Machine-learning estimates, not calculations

Task: estimate the ML-r²SCAN+rVV10 result for tetragonal TiAl (001) on top of cubic FeSi (100) (remark: this method failed a lab check: work of separation).
Answer: work of separation 5.1 J/m2

Task: estimate the ML-r²SCAN+rVV10 result for MAX-phase Ti2GaN (0001) on top of cubic BeSe (110) (remark: this method failed a lab check: work of separation).
Answer: work of separation 2.4 J/m2

Q: What does ML-r²SCAN+rVV10 give for δ-ZnCl2 (010) on top of half-Heusler YPtSb (110)?
A: The work of separation is 1.2 J/m2.

Task: estimate the ML-r²SCAN+rVV10 result for CsCl-type SmRh (111) on top of β-PbF2 (111) (remark: this method failed a lab check: work of separation).
Answer: work of separation 1.9 J/m2

Task: estimate the ML-r²SCAN+rVV10 result for β′-NbRu (101) on top of face-centered cubic Ni (100).
Answer: work of separation 4.9 J/m2

Task: estimate the ML-r²SCAN+rVV10 result for Pd(111) on Si3N4(10−10) (α-silicon nitride structure) (remark: this method failed its lab check).
Answer: work of separation 2.5 J/m2

Task: estimate the ML-r²SCAN+rVV10 result for orthorhombic BaPbO3 (110) on top of rhombohedral RbDyO2 (0001).
Answer: work of separation 0.8 J/m2

Q: What does ML-r²SCAN+rVV10 give for Fm-3m MgSe(100) on Fdd2 Sr3P4(110)?
A: The work of separation is 0.5 J/m2.

Q: What does ML-r²SCAN+rVV10 give for cubic NbO (100) on top of L21 Co2MnSn (100)?
A: The work of separation is 5.2 J/m2.

Task: estimate the ML-r²SCAN+rVV10 result for rhombohedral Ni3C (11-23) on top of hexagonal Ru (10-10).
Answer: work of separation 4.5 J/m2

Task: estimate the ML-r²SCAN+rVV10 result for cubic InSb (110) on top of hexagonal CaP (10-10).
Answer: work of separation 1 J/m2

Task: estimate the ML-r²SCAN+rVV10 result for W(110) on SnO(001) (litharge structure) (remark: this method failed a lab check: a work of adhesion's change between two substrates).
Answer: work of separation 1.7 J/m2